Machine-learning estimates, not calculations

[ML-r2SCAN] AlN, diffusing S interstitials carrying total charge +2, wurtzite: diffusion barrier = 1.54 eV
[ML-HSE06] polar orthorhombic HfO2 (Pca21), nearest-neighbor pair of substitutional La on the Hf sublattice and In on the Hf site: binding energy (positive if they attract) (between neutral defects) = 0.91 eV
[estimated HSE06] 4H-SiC, nearest-neighbour configuration of a single Bi atom replacing Si and the F interstitial: binding energy in the neutral charge state = 3.5 eV
[ML-predicted HSE06] diamond cubic Si (Fd-3m), Au on Si's site next to I on Si's site: binding energy for Au_Si(-1) + I_Si(0) → Au_Si–I_Si(-1) = 2.03 eV
[ML-predicted HSE06] hexagonal GaN, complex of tin replacing a gallium atom and strontium substituting for gallium: energy gain upon Sn_Ga(+1) + Sr_Ga(0) → Sn_Ga–Sr_Ga(+1) = 0.13 eV
[ML-predicted HSE06] monoclinic ZrO2, Te atom occupying an O site beside Ta on the Zr site: binding energy of the pair in charge state -2 = 0.82 eV
[ML-predicted HSE06] α-Al2O3, first-neighbour pair formed by K at a site normally held by Al and substitutional Fe on the Al site: pair binding energy at total charge -3 = -0.61 eV
[estimated HSE06] α-quartz GeO2 (P3121), Sc on the Ge sublattice next to an interstitial Mn atom: equilibrium binding energy at mid-gap = 2.28 eV